- Li6BiS5Ag (Cc): ML-r2SCAN meta-GGA E_b (electron polaron) 71 meV
- La2W3O12 (Pbcn): ML-r2SCAN meta-GGA E_b (electron polaron) 237 meV
- FrMn₁₂Ge₃SbSe₉ (R3m): ML-r²SCAN+rVV10 and r²SCAN E_b (electron polaron) 26 meV
- PuF4 (I4/mmm): ML-r²SCAN+rVV10 and r²SCAN E_b (electron polaron) 271 meV
- NaNdP₄O₁₂ (P2₁/c): ML-r2SCAN meta-GGA E_b (electron polaron) 178 meV
- C14H11NO3S (P-1): ML-r2SCAN meta-GGA E_b (electron polaron) 134 meV
- K2S2 (P-62m): ML-r²SCAN+rVV10 and r²SCAN E_b (electron polaron) 75 meV
- Li₂AlBS₄ (I4̄): ML-r2SCAN meta-GGA E_b (electron polaron) 57 meV
- Ag₄TeSe₅ (P1̄): ML-r2SCAN meta-GGA E_b (electron polaron) 15 meV
- Be₄SiSn₂S₅ (P1̄): ML-r²SCAN+rVV10 and r²SCAN E_b (electron polaron) 22 meV
- FePTe (P1̄): ML-r2SCAN meta-GGA E_b (electron polaron) 13 meV
- Mg₂MoO₄(SeO₃) (Pc): ML-r2SCAN meta-GGA E_b (electron polaron) 345 meV
- AgGa₃P₂Te₂ (P4̄m2): ML-r²SCAN+rVV10 and r²SCAN E_b (electron polaron) 5 meV
- RbNaDy₂O₄ (R3̄m): ML-r2SCAN meta-GGA E_b (electron polaron) 167 meV
- Ca3Al2F12 (Ia-3d): ML-r²SCAN+rVV10 and r²SCAN E_b (electron polaron) 245 meV
- CaZn(PO₄)(OH) (P2₁2₁2₁): ML-r2SCAN meta-GGA E_b (electron polaron) 159 meV
- MgSeO₄ (Cmcm): ML-r2SCAN meta-GGA E_b (electron polaron) 146 meV
- AgGaO₂ (R3̄m): ML-r2SCAN meta-GGA E_b (electron polaron) 49 meV
- BaGaAlO₄ (Imma): ML-r2SCAN meta-GGA E_b (electron polaron) 128 meV
- Cs₂P₃ (Fmmm): ML-r²SCAN+rVV10 and r²SCAN E_b (electron polaron) 24 meV
- Pb2ZrS4 (I4/mmm): ML-r²SCAN+rVV10 and r²SCAN E_b (electron polaron) 38 meV
- In₃Se₄ (Pba2): ML-r2SCAN meta-GGA E_b (electron polaron) 17 meV
- ZnYCuTe2Se (Cmcm): ML-r²SCAN+rVV10 and r²SCAN E_b (electron polaron) 18 meV
- NiLu₆Ge₇O₂₄ (P2₁/m): ML-r2SCAN meta-GGA E_b (electron polaron) 118 meV